These calculated values have been blurred a little, so none is exact

- bixbyite In2O3 in Ia-3, Ge-F pair (Ge_In–F_i): approximate HSE06 hybrid DFT (remark: Ge_In–F_i can rearrange into a lower defect; F_i can rearrange into a lower defect) association energy (isolated defects minus complex) for (Ge_In-F_i) (q = 0) from Ge_In (q = +1) + F_i (q = -1) 0.57 eV
- cubic Y2O3, N-Si pair (N_O–Si_Y): approximate HSE06 hybrid DFT association energy (isolated defects minus complex) for (N_O-Si_Y) (q = +3) from N_O (q = +2) + Si_Y (q = +1) 1.07 eV
- wurtzite BeO, B-vacancy pair (B_Be–V_Be): approximate HSE06 hybrid DFT association energy (isolated defects minus complex) for (B_Be-V_Be) (q = -3) from B_Be (q = -1) + V_Be (q = -2) -0.02 eV
- CaF2 in Fm-3m, Y on Ca's site next to interstitial F: approximate HSE06 hybrid DFT association energy (isolated defects minus complex) for (Y_Ca-F_i) (q = 0) from Y_Ca (q = +1) + F_i (q = -1) 0.66 eV
- 4H-SiC in P63mc, F on C's site next to N on C's site: approximate HSE06 hybrid DFT association energy (isolated defects minus complex) for neutral defects 1.04 eV
- alpha-quartz SiO2, Ga-K pair (Ga_Si–K_i): approximate HSE06 hybrid DFT association energy (isolated defects minus complex) for neutral defects 7.1 eV
- MgO in Fm-3m, N on O's site next to a vacancy of Mg: approximate HSE06 hybrid DFT (remark: N_O–v_Mg(+5) may not be converged; N_O–v_Mg can rearrange into a lower defect; N_O(+4) may not be converged) association energy (isolated defects minus complex) for p-type limit, E_F = E_v 5.34 eV
- theta-Al2O3, Hf-vacancy pair (Hf_Al–V_O): approximate HSE06 hybrid DFT association energy (isolated defects minus complex) for (Hf_Al-V_O) (q = +1) from Hf_Al (q = +1) + V_O (q = 0) 0.11 eV
- monoclinic InGaZnO4 in P2/m, Si-vacancy pair (Si_Ga–V_O), ordered alloy: approximate HSE06 hybrid DFT association energy (isolated defects minus complex) for (Si_Ga-V_O) (q = +1) from Si_Ga (q = +1) + V_O (q = 0) 0.24 eV
- β-Ga2O3 in C2/m, Cl on O's site next to In on Ga's site: approximate HSE06 hybrid DFT association energy (isolated defects minus complex) for neutral defects -0.46 eV
- GaN, Zn-vacancy pair (Zn_Ga–V_Ga): approximate HSE06 hybrid DFT (remark: Zn_Ga–v_Ga can rearrange into a lower defect) association energy (isolated defects minus complex) for (Zn_Ga-V_Ga) (q = -3) from Zn_Ga (q = -1) + V_Ga (q = -2) -0.62 eV
- hexagonal La2O3 in P-3m1, O-O pair (O_i–O_i): approximate HSE06 hybrid DFT association energy (isolated defects minus complex) for (O_i-O_i) (q = 0) from O_i (q = 0) + O_i (q = 0) -1.08 eV
- monoclinic HfZrO4 in Pc, Mg-Si pair (Mg_Hf–Si_Hf), ordered alloy: approximate HSE06 hybrid DFT (remark: the host may rearrange around Mg_Hf–Si_Hf(0); the host may rearrange around Mg_Hf(0)) association energy (isolated defects minus complex) for neutral defects 2.1 eV
- monoclinic ZrO2, Ti-vacancy pair (Ti_Zr–V_Zr): approximate HSE06 hybrid DFT (remark: the host may rearrange around Ti_Zr–v_Zr(0); Ti_Zr–v_Zr can rearrange into a lower defect; the host may rearrange around Ti_Zr(+2); the host may rearrange around v_Zr(0); v_Zr can rearrange into a lower defect) association energy (isolated defects minus complex) for Fermi level at the host's own trapped hole's level 0.51 eV
- tetragonal HfSiO4 in I4_1/amd, Al-Ti pair (Al_Si–Ti_Hf): approximate HSE06 hybrid DFT association energy (isolated defects minus complex) for (Al_Si-Ti_Hf) (q = -3) from Al_Si (q = -1) + Ti_Hf (q = -2) -0.64 eV
- monoclinic HfO2, Y-Cu pair (Y_Hf–Cu_i): approximate HSE06 hybrid DFT association energy (isolated defects minus complex) for (Y_Hf-Cu_i) (q = +1) from Y_Hf (q = -1) + Cu_i (q = +2) 0.64 eV
- 2H-MoS2 in P6_3/mmc, N-P pair (N_S–P_S): approximate HSE06 hybrid DFT (remark: N_S–P_S(-2) has its parts in two layers) association energy (isolated defects minus complex) for E_F = E_v + E_g/2 0 eV
- ZnTe, N-P pair (N_Te–P_Te): approximate HSE06 hybrid DFT association energy (isolated defects minus complex) for n-type limit, E_F = E_c -0.52 eV
- tetragonal SrTiO3 in I4/mcm, La-vacancy pair (La_Sr–V_Sr): approximate HSE06 hybrid DFT (remark: sensitive to the host's soft mode; the perfect host can distort, which the reference lacks; La_Sr–v_Sr(+1) has rearranged away from the named sites; the host may rearrange around La_Sr–v_Sr(+1); the host may rearrange around v_Sr(0)) association energy (isolated defects minus complex) for (La_Sr-V_Sr) (q = +1) from La_Sr (q = +1) + V_Sr (q = 0) 0.47 eV
- diamond-cubic Ge in Fd-3m, B on Ge's site next to interstitial H: approximate HSE06 hybrid DFT association energy (isolated defects minus complex) for (B_Ge-H_i) (q = 0) from B_Ge (q = -1) + H_i (q = +1) 0.99 eV
- beta-Si3N4 in P6_3/m, Ti-vacancy pair (Ti_Si–V_N): approximate HSE06 hybrid DFT association energy (isolated defects minus complex) for n-type limit, E_F = E_c 0.52 eV
- GaAs, N-Sn pair (N_As–Sn_Ga): approximate HSE06 hybrid DFT association energy (isolated defects minus complex) for (N_As-Sn_Ga) (q = 0) from N_As (q = 0) + Sn_Ga (q = +1) + e⁻ 0.36 eV
- alpha-quartz GeO2 in P3121, Al on Ge's site next to Al on Ge's site: approximate HSE06 hybrid DFT association energy (isolated defects minus complex) for (Al_Ge-Al_Ge) (q = -2) from Al_Ge (q = -1) + Al_Ge (q = -1) -0.88 eV
- hexagonal BN, C-vacancy pair (C_N–V_B): approximate HSE06 hybrid DFT (remark: C_N–v_B can rearrange into a lower defect; v_B can rearrange into a lower defect) association energy (isolated defects minus complex) for (C_N-V_B) (q = -1) from C_N (q = 0) + V_B (q = -1) 1.6 eV